Surrogate-model predictions

According to ML-r2SCAN+rVV10, Sr3SiO(010) deposited on GeAsSe(001) has a work of separation (WoS) of 0.7 J m⁻².